Estimates, from a fitted model

The ML-estimated bandgap of Cs2LiBi(IBr2)2 is roughly 3.2 eV.
The ML-estimated bandgap of As0.2P0.8 is roughly 0.05 eV.
The ML-estimated bandgap of Mn4Ga2Br3 is roughly 2.3 eV.
The ML-estimated bandgap of GeCo3Cl6O20 is roughly 3.4 eV.
The ML-estimated bandgap of SrMnSO is roughly 2.2 eV.
The ML-estimated bandgap of Sc0.2Ga0.8N is roughly 3.7 eV.